Estimated by a model fitted to DFT

compound, symmetry, system, method, result
zinc-blende SiGe, F4̄3m, "substitutional Mg impurity at the Ge site neighboring a substitutional Au impurity at the Si site, ordered alloy", ML-predicted HSE, "binding energy Eb (Au_Si⁰ + Mg_Ge⁰ + h⁺ → (Au_Si–Mg_Ge)¹⁺, positive = bound) 1.27 eV"
zinc-blende GaP, F-43m, Mo on Ga's site next to interstitial Fe, surrogate HSE, "binding energy Eb (neutral pair from neutral constituents, positive = bound) 0.51 eV"
rutile GeO2, P42/mnm, Mg on Ge's site next to interstitial H, ML-predicted HSE, "binding energy Eb (Mg_Ge⁰ + Hᵢ¹⁺ → (Mg_Ge–Hᵢ)¹⁺, positive = bound) 0.73 eV"
α-quartz silica, P3₂21, substitutional Re impurity at the Si site neighboring a substitutional Ca impurity at the Si site, surrogate HSE, "binding energy Eb (Fermi level in the middle of the gap, positive = bound) 2.28 eV"
alpha-beryllium oxide, -, substitutional Zr impurity at the Be site neighboring a substitutional Mg impurity at the Be site, surrogate HSE, "binding energy Eb (Mg_Be⁰ + Zr_Be²⁻ → (Mg_Be–Zr_Be)²⁻, positive = bound) 1.21 eV"
4H-silicon carbide, -, substitutional Zn impurity at the Si site neighboring a substitutional Be impurity at the Si site, ML-HSE, "binding energy Eb (Be_Si¹⁻ + Zn_Si¹⁻ → (Be_Si–Zn_Si)²⁻, positive = bound) -0.01 eV"
aluminum nitride, -, Al vacancy defect neighboring a substitutional As impurity at the N site, ML-estimated HSE, "binding energy Eb (As_N³⁺ + Vac_Al¹⁺ → (As_N–Vac_Al)⁴⁺, positive = bound) 6.4 eV"
IGZO, P2/m, "substitutional Ti impurity at the In site neighboring a substitutional Hf impurity at the In site, ordered alloy", ML-estimated HSE, "binding energy Eb (Hf_In¹⁺ + Ti_In¹⁺ → (Hf_In–Ti_In)²⁺, positive = bound) -0.12 eV"
gallium arsenide, -, K in an interstitial position neighboring an As antisite on the Ga site, surrogate HSE, "binding energy Eb (Fermi level in the middle of the gap, positive = bound) 0.19 eV"
HZO, Pc, "O self-interstitial neighboring a substitutional Ta impurity at the Zr site, ordered alloy", ML-estimated HSE, "binding energy Eb (Fermi level at the conduction band minimum, positive = bound) -0.25 eV"
2H-tungsten disulfide, -, substitutional Na impurity at the W site neighboring a substitutional La impurity at the W site, ML-HSE, "binding energy Eb (La_W¹⁻ + Na_W¹⁻ → (La_W–Na_W)²⁻, positive = bound) 1.13 eV"
hexagonal lanthanum oxide, P3̄m1, Cu in an interstitial position neighboring a substitutional B impurity at the La site, estimated HSE, "binding energy Eb (B_La⁰ + Cuᵢ¹⁺ → (B_La–Cuᵢ)¹⁺, positive = bound) 1 eV"
germanium, -, C in an interstitial position neighboring C in an interstitial position, surrogate HSE, "binding energy Eb (Cᵢ⁰ + Cᵢ⁰ → (Cᵢ–Cᵢ)⁰, positive = bound) 2.57 eV"
rutile (titanium dioxide), -, O vacancy defect neighboring a substitutional In impurity at the Ti site, estimated HSE, "binding energy Eb (In_Ti¹⁻ + Vac_O²⁺ → (In_Ti–Vac_O)¹⁺, positive = bound) 0.18 eV"
2H-molybdenum disulfide, P6₃/mmc, substitutional Re impurity at the Mo site neighboring a substitutional Be impurity at the Mo site, estimated HSE, "binding energy Eb (Fermi level in the middle of the gap, positive = bound) 0.88 eV"
alpha-alumina, R3̄c, O vacancy defect neighboring a substitutional Se impurity at the O site, estimated HSE, "binding energy Eb (Fermi level at the valence band maximum, positive = bound) -0.82 eV"